Surrogate-model predictions for possibly hypothetical materials

Rb5Y2Sc3F20 in P4_2/nbc, no. 133 by ML-r2SCAN with spin–orbit coupling -> valence spin splitting 0.0 meV